Learned estimates of DFT results for possibly hypothetical materials (not simulated directly):

an ML model of a dielectric-dependent hybrid + spin-orbit coupling run on BaTiO3/PbHf0.5Zr0.5O3 heterojunction, coherently strained to (001)-oriented Ba0.5Sr0.5Hf0.25Sn0.75O3 (remark: this method failed a lab check) finished: hole barrier from the first layer into the second = -0.5 eV
an ML model of a dielectric-dependent hybrid + spin-orbit coupling run on β-Al1.25In0.5Ga0.25O3/β-Al0.75Ga1.25O3 on β-Al1.25In0.25Ga0.5O3(−201) (remark: this method failed a lab check) finished: hole barrier from the first layer into the second = 0.3 eV
an ML model of a dielectric-dependent hybrid + spin-orbit coupling run on SrGe0.25Sn0.75O3/KNb0.5Ta0.5O3 heterojunction, coherently strained to (001)-oriented LaInO3 (remark: this method failed a lab check) finished: hole barrier from the first layer into the second = -0.4 eV
an ML model of a dielectric-dependent hybrid + spin-orbit coupling run on β-Al0.75Ga1.25O3/β-Al1.25In0.5Ga0.25O3 on β-Al0.5Ga1.5O3(−201) (remark: this method failed a lab check) finished: hole barrier from the first layer into the second = -0.3 eV